These calculated values have been blurred a little, so none is exact

{"formula": "monoclinic HfO2", "case": "yttrium on the hafnium site", "xc": "approximate HSE06", "transition level above valence band (0/-1) [eV]": 0.4}
{"formula": "silicon", "case": "aluminum substituting for silicon paired with a missing silicon atom", "xc": "approximate HSE06", "binding energy (positive if they attract) (Al_Si(-1) + v_Si(+1) → Al_Si–v_Si(0)) [eV]": 1.82}
{"formula": "θ-Al2O3", "case": "vacant O site next to a V_O vacancy", "xc": "approximate HSE06", "remark": "v_O–v_O(+4) has rearranged away from the named sites; v_O–v_O(+4) may not be converged", "(+4/+2) level measured from the valence band maximum [eV]": 2.87}
{"formula": "HfZrO4", "sg": "Pc", "case": "substitutional C on the O sublattice next to an Y_Zr substitution, an ordered alloy", "xc": "approximate HSE06", "remark": "the host may rearrange around C_O–Y_Zr(+3); the host may rearrange around C_O(+4)", "complex binding energy, C_O(+4) + Y_Zr(-1) → C_O–Y_Zr(+3) [eV]": 0.45}
{"formula": "monoclinic Ga2O3", "case": "Al substituting for Ga with Fe occupying one Ga site as its nearest neighbour", "xc": "approximate HSE06", "binding energy (positive if they attract) (Al_Ga(0) + Fe_Ga(+1) → Al_Ga–Fe_Ga(+1)) [eV]": -0.03}